Crystal  Space group  System  Functional  Remark  Formation energy at the VBM for charge state -1 [eV]
langasite-type Ca3Al3NbSi2O14  -  O-site Br, at the defect's most favorable μ limit  ML-r2SCAN with HSE06 band edges  further charges may be stable  7.89
TlIn5P6  P31m  antisite In on the Tl sublattice, at the defect's most favorable μ limit  ML-r2SCAN+rVV10 with HSE06 band edges  further charges may be stable  1.80
Ba3Al2As4  C2/c  Ba-site La, at the defect's most favorable μ limit  ML-r2SCAN with HSE06 band edges  further charges may be stable  2.74
CuInW2O8  C2/c  In-site Mg, at the defect's most favorable μ limit  ML-r2SCAN with HSE06 band edges  further charges may be stable  0.59